Within ML-DFT (r2SCAN), a V_Cu^{0} center in PdCuAs2 (Fm-3m) (at the Cu-rich extreme) is found to have an energy of formation of 0.09 eV.

Within ML-DFT (r2SCAN), a (21-31)-oriented Ca2SiO4 surface (R-3) is found to have an ionisation energy of 4.65 eV.

Within ML-DFT (r2SCAN), Pt3AlSn2 (Pm) is found to have a heat of formation of -0.70 eV per atom.

chalcopyrite MgGeAs2(100) with an orthorhombic AlGaN2(100) [wurtzite (11-20)] overlayer, coincidence cell 3 was studied in ML-r2SCAN+rVV10 with HSE06 band edges, where its valence band lineup (AlGaN2 measured from MgGeAs2) equals -1.83 eV.

Sr3Co on amorphous Al2O3 was studied in ML-DFT (r2SCAN) (remark: a learned potential made the glass), where its unrelaxed Wad equals 2.37 J/m².

Within ML-r2SCAN+rVV10 with HSE06 band edges, Pt3Sn(111) on NaCl(110) is found to have a barrier height ΦBn of 3.39 eV.

Within ML-DFT (r2SCAN), amorphous Al61Ta28As11 oxide (remark: a learned potential made the glass) is found to have a ΔEf of -2.94 eV per atom.

Within ML-hybrid DFT (HSE06), ScGaHfSe4 (P21/m) is found to have a heat of formation of -1.37 eV per atom.

BrSbO3 (P212121) was studied in ML-HSE06+D3, where its estimated band gap equals 3.27 eV.

Within ML-DFT (r2SCAN), a (11-23)-oriented TlCrSeO6 surface (P312) is found to have a WF of 6.24 eV.

Ca4InO5 (I4/m) was studied in ML-DFT (r2SCAN), where its electrical resistivity at 300 K equals 61 micro-ohm cm.

Sc4MgTc2Mn (Imm2) was studied in ML-DFT (r2SCAN), where its estimated band gap equals 0.00 eV.

wolframite InNbO4(010) with a monoclinic HfZrO4(001) [ferroelectric hafnia (100)] overlayer was studied in ML-r2SCAN+rVV10 with HSE06 band edges, where its valence band lineup (HfZrO4 measured from InNbO4) equals 0.23 eV.

a ZrNi2Ga/ZnO(10-10) Schottky junction was studied in ML-r2SCAN with HSE06 band edges (remark: this method failed a lab check), where its barrier height ΦBn equals -0.29 eV.

Within an ML model of the study of adsorption in HSE06+D4 (starting from r2SCAN+rVV10's structures), a (100)-oriented HgIn2SnP4 surface (I-4) is found to have an E_ads of CO (HSE06+D4) of -0.53 eV.

Within ML-r2SCAN+rVV10, a V_Ag^{0} center in Ag2CdGeSe4 (I-42m) (at the Ag-rich extreme) is found to have an energy of formation of 0.32 eV.